Estimates from a network trained on simulations for known or invented materials (not simulated directly)

Calculations on As2 Ca3 Mg2 S2 (space group No. 166) with ML-r2SCAN+rVV10 yield an isotope-pure κ_ph at T = 300 K, averaged over directions (BTE, r2SCAN) of 6.2 W m⁻¹ K⁻¹.

With ML-DFT (r2SCAN), we obtain for Ba2 Ni1 Si3 (space group No. 189) a compression modulus of 57 GPa.

With ML-r2SCAN+rVV10, we obtain for F13 In1 K6 Sr3 (space group No. 19) a compression modulus of 37.8 GPa.

With ML-DFT (r2SCAN), we obtain for a neutral missing Zr atom in Ir1 Pd1 Zn1 Zr1 (space group No. 119) (Zr-rich chemical potentials) a defect formation energy of 3.76 eV.